These calculated values have been blurred a little, so none is exact.

With approximate DFT-HSE06, the pair binding energy (Fermi energy at mid-gap, positive if bound) for C on B's site next to interstitial H in h-BN (P63/mmc) is about 2.2 eV.
With approximate DFT-HSE06, the pair binding energy (neutral pair from neutral constituents, positive if bound) for the complex formed by lithium at the gallium position and sulfur at the oxygen position (Li<sub>Ga</sub>–S<sub>O</sub>) in monoclinic gallium oxide is 2.20 eV.
With approximate DFT-HSE06, the pair binding energy ((Hf<sub>Al</sub>-O<sub>i</sub>)<sup>2+</sup> from Hf<sub>Al</sub><sup>+</sup> + O<sub>i</sub><sup>+</sup>, positive if bound) for the complex formed by hafnium at the aluminum position and the oxygen self-interstitial (Hf<sub>Al</sub>–O<sub>i</sub>) in alpha-alumina (R-3c) is about -0.02 eV.
The short answer is that the approximate HSE06 with spin–orbit coupling valence band offset ΔE<sub>v</sub> (positive if lower in Hg<sub>0.5625</sub>Mg<sub>0.4375</sub>S) for the MgS<sub>0.875</sub>Te<sub>0.125</sub>/Hg<sub>0.5625</sub>Mg<sub>0.4375</sub>S interface on GaAs(001) is about -0.10 eV.
Evaluating the transition level ε(-/2-) measured from the VBM for Be on Al's site next to C on As's site in zinc-blende AlAs (F-43m) with approximate DFT-HSE06 gives 0.4 eV.
